Surrogate-model predictions

Formula; Space group; Case; Theory; Remark; +1/0 charge-state transition energy above the VBM [eV]
InGaZnO4; P2/m; complex of an aluminum atom occupying a zinc site and calcium at an indium site, an ordered alloy; ML-predicted HSE06; shallow levels aren't counted; 0.14